- amorphous Y19.1Al18.3Mg3.3O59.3: ML-r2SCAN+rVV10 (remark: a learned potential made the glass) elastic modulus (E) 121 GPa
- amorphous Co81Ta15Ge4: ML-r²SCAN (remark: a learned potential made the glass; the modulus is about 15% above a fully relaxed glass's) elastic modulus (E) 164 GPa
- amorphous HfTeSe (atomic ratio Hf:Te:Se = 4:15:81): ML-r2SCAN+rVV10 (remark: a learned potential made the glass) elastic modulus (E) 14.3 GPa
- amorphous Ge16Te69Se15: ML-r2SCAN+rVV10 (remark: a learned potential made the glass) elastic modulus (E) 18.2 GPa